K3Na2OsO6 (space group No. 12) by ML-DFT-r2SCAN → incompressibility 58 GPa